Surrogate-model predictions

At the surrogate r2SCAN+rVV10 level, Co2Si(001) deposited on BaNiO3(10-10) (remark: this method failed a lab check: work of separation) shows a work of separation per unit area of 0.9 J m⁻².